Compound; Symmetry; Case; Method; Adsorption energy of atomic hydrogen at the GGA-RPBE level [eV]
Ac5Co2Ni3Ge5; P4/nmm; (001) surface; ML-RPBE; -0.24